Q: What does ML-DFT (r2SCAN) give for a-CuMoSi (atomic ratio Cu:Mo:Si = 47:14:39) (remark: a learned potential made the glass; the modulus is about 15% above a fully relaxed glass's)?
A: The Young's modulus E is 130 GPa.

Q: What does ML-DFT (r2SCAN) give for tetragonal HfZrAl₁₀Pd₂Rh₂ in P4mm?
A: The free-carrier plasma frequency is 3.86 eV.